A fitted model's guesses.

[ML-r²SCAN+rVV10] amorphous Hf₀.₆₄Zn₀.₂₉Ge₀.₀₇O₀.₉₆₅N₀.₄₉₇ (remark: a learned potential made the glass): formation energy = -2.5 eV/atom
[ML-r²SCAN+rVV10] amorphous Si₃₈As₃₃Te₂₉ (remark: a learned potential made the glass): formation energy = 0.1 eV/atom
[ML-r²SCAN+rVV10] amorphous (Ta₂O₅)₀.₈₈(Nb₂O₅)₀.₁₂ (remark: a learned potential made the glass): formation energy = -3.0 eV/atom
[ML-r²SCAN+rVV10] amorphous Hf₀.₅₁Mg₀.₄₉O₁.₁₃₆N₀.₂₄₉ (remark: a learned potential made the glass): formation energy = -3.0 eV/atom
[ML-r2SCAN] amorphous Co56B44 (remark: a learned potential made the glass): formation energy = 0.0 eV/atom
[ML-r²SCAN+rVV10] amorphous (SnO₂)₀.₅₀₈(ZnO)₀.₃₆₂(Ga₂O₃)₀.₁₃ (remark: a learned potential made the glass): formation energy = -1.8 eV/atom
[ML-r2SCAN] amorphous Zr47Fe30Ti12Ta11 (remark: a learned potential made the glass): formation energy = 0.1 eV/atom
[ML-r²SCAN+rVV10] amorphous Si68Mg32 oxynitride with 13% N (remark: a learned potential made the glass): formation energy = -2.7 eV/atom
[ML-r²SCAN+rVV10] amorphous Ta₂₄As₁₅Se₆₁ (remark: a learned potential made the glass): formation energy = -0.6 eV/atom
[ML-r²SCAN+rVV10] amorphous Si62Ti24Ba14 oxynitride with 36% N (remark: a learned potential made the glass): formation energy = -2.4 eV/atom
[ML-r2SCAN] amorphous Fe₄₁Co₂₆Cr₇B₂₆ (remark: a learned potential made the glass): formation energy = 0.0 eV/atom
[ML-r²SCAN+rVV10] amorphous Al72Zr28 oxynitride with 44% N (remark: a learned potential made the glass): formation energy = -2.4 eV/atom
[ML-r²SCAN+rVV10] amorphous Si₀.₆₇B₀.₂₁Zr₀.₁₂O₀.₇₅₈N₀.₇₅₈ (remark: a learned potential made the glass): formation energy = -1.9 eV/atom
[ML-r²SCAN+rVV10] amorphous Si₅₅O₄₅ (density 2.216 g/cm³) (remark: a learned potential made the glass): formation energy = -1.5 eV/atom
[ML-r²SCAN+rVV10] amorphous Si91H9 at 2.134 g/cm³ (remark: a learned potential made the glass): formation energy = 0.3 eV/atom
[ML-r²SCAN+rVV10] amorphous Ta₃₂As₆₈ (remark: a learned potential made the glass): formation energy = -0.4 eV/atom
[ML-r²SCAN+rVV10] amorphous Y39Hf39Zr16Si6 oxynitride with 20% N (remark: a learned potential made the glass): formation energy = -3.3 eV/atom
[ML-r²SCAN+rVV10] amorphous Fe₂₁P₆₆N₁₃ (density 2.507 g/cm³) (remark: a learned potential made the glass): formation energy = -0.2 eV/atom
[ML-r²SCAN+rVV10] amorphous Si₀.₇₃K₀.₂₇O₁.₀₆₃N₀.₃₅₄ (remark: a learned potential made the glass): formation energy = -2.4 eV/atom
[ML-r²SCAN+rVV10] amorphous (La₂O₃)₀.₃₃₁(HfO₂)₀.₆₂₁(Al₂O₃)₀.₀₄₈ (remark: a learned potential made the glass): formation energy = -3.7 eV/atom
[ML-r²SCAN+rVV10] amorphous Si94Ni6 oxynitride with 24% N (remark: a learned potential made the glass): formation energy = -2.4 eV/atom
[ML-r²SCAN+rVV10] amorphous B90Al10 oxynitride with 91% N (remark: a learned potential made the glass): formation energy = -1.2 eV/atom
[ML-r²SCAN+rVV10] amorphous Si₂₁C₆₃H₁₆ (at.%, density 2.476 g/cm³) (remark: a learned potential made the glass): formation energy = 0.4 eV/atom
[ML-r²SCAN+rVV10] amorphous (SiO₂)₀.₆₄₆(Al₂O₃)₀.₂₄₂(MgO)₀.₁₁₂ (remark: a learned potential made the glass): formation energy = -3.0 eV/atom